# Learned estimates of DFT results for known or invented materials (not first-principles results)

La2Re5Y5 (Pmmm) was studied in ML-r2SCAN, where its mean imaginary part of the interband dielectric function from 800 to 2500 nm equals 38.

Within ML-r2SCAN, Sc4ZnAg (F-43m) is found to have a mean imaginary part of the interband dielectric function from 800 to 2500 nm of 39.